Estimates from a network trained on simulations (not simulated directly).

We ran ML-r²SCAN+rVV10 with HSE06 band edges on 1L bismuth oxyiodide in contact with palladium(100) (remark: this method failed a lab check) and found that its Φ_Bn is -0.24 eV. When 1L α-In2Se3 (tetrahedral indium down) in contact with niobium disulfide is calculated with ML-r²SCAN+rVV10 with HSE06 band edges (remark: this method failed a lab check), the Φ_Bn is 1.38 eV. When 1L lead iodide in contact with 1T-TaSe2 is calculated with ML-r²SCAN+rVV10 with HSE06 band edges (remark: this method failed a lab check), the Φ_Bn is 0.73 eV. When 1L MoSSe (S side down) in contact with gold(111) is calculated with ML-r²SCAN+rVV10 with HSE06 band edges (remark: this method failed a lab check), the Φ_Bn is 0.44 eV. When 1L tin disulfide in contact with zinc(10-10) is calculated with ML-r²SCAN+rVV10 with HSE06 band edges (remark: this method failed a lab check), the Φ_Bn is 0.18 eV. We ran ML-r²SCAN+rVV10 with HSE06 band edges on monolayer PtTe2 on Os(0001) (remark: this method failed a lab check) and found that its Φ_Bn is 1.02 eV. When 1L WSSe (S side down) in contact with tin(100) is calculated with ML-r²SCAN+rVV10 with HSE06 band edges (remark: this method failed a lab check), the Φ_Bn is 0.49 eV. We ran ML-r²SCAN+rVV10 with HSE06 band edges on monolayer PtSe2 on Sn(101) (remark: this method failed a lab check) and found that its Φ_Bn is 0.73 eV.